Surrogate-model predictions

1. body-centered cubic Li(100) on a quartz-type AlAsO4(01-12) substrate: estimated r2SCAN+rVV10 (remark: this method failed a lab check: work of separation) work of separation (WoS) 2.98 J/m2
2. Pm-3m Ti3InN(100) on P-62m TaN(10-10): estimated r2SCAN+rVV10 work of separation (WoS) 4.13 J/m2
3. body-centered cubic Li(100) on a H-phase Ti2AlN(0001) substrate: estimated r2SCAN+rVV10 work of separation (WoS) 2.05 J/m2
4. cubic CdF2(111) on a tetragonal K2MgH4(001) substrate: estimated r2SCAN+rVV10 work of separation (WoS) 0.5 J/m2
5. hexagonal Pt2Ge(11-21) on a TiAl3-type NbGa3(101) substrate: estimated r2SCAN+rVV10 work of separation (WoS) 3.05 J/m2
6. cubic Nb3Al2C(110) on an orthorhombic ScAlN2(110) [wurtzite (10-10)] substrate: estimated r2SCAN+rVV10 (remark: this method failed a lab check: work of separation) work of separation (WoS) 2.72 J/m2
7. trigonal Ni2In3(01-11) on a 3C-Ag(111) substrate: estimated r2SCAN+rVV10 work of separation (WoS) 1.79 J/m2
8. tetragonal Pd4S(001) on a tetragonal CaO2(001) substrate: estimated r2SCAN+rVV10 (remark: this method failed a lab check: work of separation) work of separation (WoS) 1.07 J/m2
9. orthorhombic Ir3Si4(100) on a tetragonal MnPd(101) substrate: estimated r2SCAN+rVV10 work of separation (WoS) 3.41 J/m2
10. tetragonal ZnGeP2(110) on a NaCl-type NaI(110) substrate: estimated r2SCAN+rVV10 work of separation (WoS) 0.29 J/m2
11. hexagonal close-packed Os(10-10) on a cubic Mg3NF3(100) substrate: estimated r2SCAN+rVV10 (remark: this method failed a lab check: work of separation) work of separation (WoS) 2.03 J/m2
12. Pnma Ni3B(010) on F-43m SiC(110): estimated r2SCAN+rVV10 (remark: this method failed a lab check: work of separation) work of separation (WoS) 4.51 J/m2
13. P-4m2 Si3Ge(110) [diamond structure (100)] on Pnma CaZrO3(001): estimated r2SCAN+rVV10 work of separation (WoS) 1.23 J/m2
14. GaSe(0001) (P6_3/mmc) on a cubic CdTe(110) substrate: estimated r2SCAN+rVV10 work of separation (WoS) 0.19 J/m2
15. t-HfO2(001) on a tetragonal AgInSe2(110) substrate: estimated r2SCAN+rVV10 work of separation (WoS) 0.53 J/m2
16. hexagonal Hf(0001) on a rhombohedral RbYS2(10-14) substrate: estimated r2SCAN+rVV10 (remark: this method failed a lab check: work of separation) work of separation (WoS) 1.12 J/m2
17. cubic ZrN(100) on a cubic MgAg(100) substrate: estimated r2SCAN+rVV10 work of separation (WoS) 2.28 J/m2
18. Al(111) in contact with SnO(001): estimated r2SCAN+rVV10 (remark: this method failed a lab check: a work of adhesion's change between two substrates) interfacial cleavage energy 0.54 J/m2
19. Fm-3m Ir(110) on Fm-3m NaI(100): estimated r2SCAN+rVV10 (remark: this method failed a lab check: work of separation) work of separation (WoS) 0.84 J/m2
20. tetragonal FePd(001) on a defect chalcopyrite ZnIn2Se4(100) substrate: estimated r2SCAN+rVV10 (remark: this method failed a lab check: work of separation) work of separation (WoS) 1.7 J/m2
21. C2/m Ni3Sn4(20-1) on Cmce Ga(100): estimated r2SCAN+rVV10 work of separation (WoS) 1.8 J/m2
22. rhombohedral BaGeF6(01-12) on a cubic RbCl(100) substrate: estimated r2SCAN+rVV10 work of separation (WoS) 0.35 J/m2
23. P63/mmc Be(0001) on P-31c Ti3O(0001): estimated r2SCAN+rVV10 work of separation (WoS) 4.2 J/m2
24. CuPd(110) in contact with CoSi2(110): estimated r2SCAN+rVV10 (remark: this method has passed no lab check, and failed one on pairs that react) interfacial cleavage energy 3.72 J/m2
25. cubic RuAl(100) on a rhombohedral CuAlO2(01-12) substrate: estimated r2SCAN+rVV10 (remark: this method failed a lab check: work of separation) work of separation (WoS) 2.04 J/m2
26. Im-3 CoSb3(110) on Pm-3m Na3OCl(110): estimated r2SCAN+rVV10 work of separation (WoS) 1.19 J/m2
27. orthorhombic CoB(001) on a cubic MgAu(110) substrate: estimated r2SCAN+rVV10 work of separation (WoS) 2.66 J/m2
28. orthorhombic V3B4(110) on a hexagonal ScTe(10-10) substrate: estimated r2SCAN+rVV10 work of separation (WoS) 1.33 J/m2
29. rhombohedral perovskite LaCuO3(11-20) on a bixbyite Dy2O3(110) substrate: estimated r2SCAN+rVV10 (remark: this method failed a lab check: work of separation) work of separation (WoS) 2.1 J/m2
30. Pm-3m LaB6(111) on Fm-3m Li2Te(111): estimated r2SCAN+rVV10 (remark: this method failed a lab check: work of separation) work of separation (WoS) 0.53 J/m2
31. Pnma IrGe(011) on Pc Ag2ZnSiO4(010): estimated r2SCAN+rVV10 (remark: this method failed a lab check: work of separation) work of separation (WoS) 1.97 J/m2
32. L12 NbRh3(100) on a monoclinic CuAl(001) substrate: estimated r2SCAN+rVV10 work of separation (WoS) 4.32 J/m2